Estimates, from a fitted model

Columns: ML-estimated cell parameter a [Å]; ML-estimated Debye temperature θ_D [K]; ML-estimated thermal conductivity [W/(cm K)]; ML-estimated linear thermal expansion coefficient [10⁻⁶/K]
GdSi2Pd2 (I4/mmm) | 4.12, 310, 0.263, 12
ZnGa6O10 (Fd-3m) | 8.1, 560, 0.076, 7.4
F6Fe13Mn (I4/mcm) | 6.6, 370, 0.072, 13
TbTlS2 (R-3m) | 4.01, 210, 0.0133, 15
Sr2SiB2O7 (P-421m) | 7.2, 610, 0.0361, 10
ZrC0.6956Cu0.0444O0.14 (Fm-3m) | 5.46, 570, 0.183, 7.8
LaGePd (P6/mmm) | 4.50, 230, 0.055, 13
YCr4Al8 (I4/mmm) | 7.6, 530, 0.065, 13
LuLi3Te12 (Pm-3m) | 6.8, 170, 0.083, 22
NaSbP2 (Fm-3m) | 7.4, 230, 0.0218, 19
Cr7RhCl12 (R-3) | 9.3, 220, 0.0117, 20
Sc0.77Hf0.23In3 (Pm-3m) | 4.71, 200, 0.361, 19
K2Mg2Ni3F12 (P213) | 7.0, 450, 0.0312, 17
CuCSeO (P4/nmm) | 5.16, 200, 0.0232, 18
Na0.94Ti0.7Ni0.3O2 (R-3m) | 4.06, 580, 0.0261, 14
LuGaN4 (F-43m) | 6.30, 480, 0.082, 7.0